Predictions of a model fitted to DFT for known or invented materials (not first-principles results)

When a neutral Ge vacancy defect (Vac_Ge) in GeSi7Ti4 (P-1, no. 2) (germanium-rich environment) is calculated with ML-r²SCAN, the formation energy is 1.0 eV.
When a neutral Gd vacancy defect (Vac_Gd) in gadolinium scandium oxide GdSc7O12 (I212121, no. 24) (gadolinium-rich environment) is calculated with ML-r²SCAN, the formation energy is 13.5 eV.
When a neutral Ni vacancy defect (Vac_Ni) in intermetallic Hf4ZnNi2 (Cmcm, no. 63) (nickel-rich environment) is calculated with ML-r²SCAN, the formation energy is 2.0 eV.
We ran ML-r²SCAN on a neutral K vacancy in KNaLiP (Pmmn) (K-rich) and found that its formation energy is 1.5 eV.
When a neutral Sn vacancy in La5TcSn2 (Pnma) (Sn-rich) is calculated with ML-r²SCAN, the formation energy is 3.1 eV.
We ran ML-r²SCAN on a neutral Te vacancy defect (Vac_Te) in Ga5S2Te3Ti10 (P4/nmm, no. 129) (tellurium-rich environment) and found that its formation energy is 3.1 eV.
We ran ML-r²SCAN on a neutral O vacancy in Hf3ZrO8 (P2) (O-rich) and found that its formation energy is 6.8 eV.
We ran ML-r²SCAN on a neutral Sc vacancy in Sc2TaC3 (P-3m1) (Sc-rich) and found that its formation energy is 6.2 eV.
When a neutral Ga vacancy defect (Vac_Ga) in iron gallium oxide Fe2GaO4 (Fd-3m, no. 227) (gallium-rich environment) is calculated with ML-r2SCAN+U, the formation energy is 3.1 eV.
When a neutral Ag vacancy in AgIn3P2S2 (P-4m2) (Ag-rich) is calculated with ML-r2SCAN+rVV10, the formation energy is 0.8 eV.
When a neutral Mn vacancy defect (Vac_Mn) in GeMn2O4 (I41/amd, no. 141) (manganese-rich environment) is calculated with ML-r2SCAN+U, the formation energy is 3.5 eV.
We ran ML-r²SCAN on a neutral N vacancy defect (Vac_N) in rubidium titanium nitride RbTi2N3 (Cmc21, no. 36) (nitrogen-rich environment) and found that its formation energy is 3.3 eV.
We ran ML-r²SCAN on a neutral Cd vacancy defect (Vac_Cd) in magnesium cadmium sulfide MgCdS2 (R3m, no. 160) (cadmium-rich environment) and found that its formation energy is 4.6 eV.
When a neutral O vacancy in Ni2As3O10 (P21/c) (O-rich) is calculated with ML-r²SCAN, the formation energy is 0.8 eV.
We ran ML-r²SCAN on a neutral N vacancy defect (Vac_N) in lithium zinc nitride Li13Zn11N12 (P1, no. 1) (nitrogen-rich environment) and found that its formation energy is 0.3 eV.
When a neutral In vacancy defect (Vac_In) in chalcopyrite GaInSb2 (indium-rich environment) is calculated with ML-r2SCAN+rVV10, the formation energy is 2.4 eV.